These notes report only estimates from a machine-learned model of what the named methods would give, not calculations or measurements. Some random noise has been added.

The predicted work of separation for the Be(0001)/Nb-terminated NbB2(0001) interface with boron at 13.7 atoms per nm² (remark: this method has passed no lab check, and failed one on pairs that react), using ML-estimated r²SCAN+rVV10, is 4.21 J/m^2.
Note that the ML-estimated hybrid DFT (HSE06) binding energy (positive if they attract) (between neutral defects) for a Cd–Fe defect pair (Cd_Be–Fe_Be) in wurtzite BeO (P6₃mc) is about 1.0 eV.
Q: What is the ML-estimated hybrid DFT (HSE06) binding energy Eb (neutral defects, > 0 is attractive) for a defect pair of interstitial Cu and a Br atom occupying an As lattice site in zinc-blende GaAs (F-43m)? A: 0.1 eV.
For LiF(110) coated with Rh(111), with silicon at an areal density of 3.8 nm^-2 at the boundary (remark: this method failed a lab check: a work of adhesion's change between two substrates), ML-estimated r²SCAN+rVV10 gives the work of separation (relaxed separated slabs minus the joined interface, per unit area, with the impurity on its preferred side) as about 0.83 J/m^2.
Evaluating the segregation energy (minimum dopant energy over interface sites minus its energy within the semiconductor) for silicon on a host lattice site at the interface of Ge(111) with an overlayer of Hf3Si2 (remark: an idealized interface) with ML-estimated DFT (r2SCAN) gives 0.0 eV.
The ML-estimated hybrid DFT (HSE06) value of the stepwise interstitial binding energy for the complex formed when an interstitial boron atom joins a single Sn2V defect in diamond-cubic Ge (Fd-3m) (remark: all defects neutral) is 5.0 eV.
For the association energy (energy released on pairing) for neutral defects of a V_Si-Bi_Si pair in 4H-SiC (P6₃mc), ML-estimated hybrid DFT (HSE06) yields about 2.5 eV.
The ML-estimated hybrid DFT (HSE06) pairing energy (neutral pair from neutral constituents, > 0 is attractive) for the Li_{Ge}–Au_{i} complex in zinc-blende SiGe (F-43m, No. 216, chemically ordered alloy) is about 3.8 eV.
Within ML-estimated DFT (r2SCAN), the interface segregation energy (referenced to the dopant inside the semiconductor, negative if the best interface site attracts it) for the H_i defect at the interface of Gd3Si5 on Ge(111) (remark: an idealized interface) comes to about -1.7 eV.
What does ML-estimated hybrid DFT (HSE06) give for the binding energy E_b (neutral defects, energy released on pairing) of sulfur replacing arsenic paired with the boron interstitial (S_As–Bᵢ) in CuAu-I ordered In₀.₅Ga₀.₅As (P-4m2, #115, compositionally ordered alloy)? 0.94 eV.
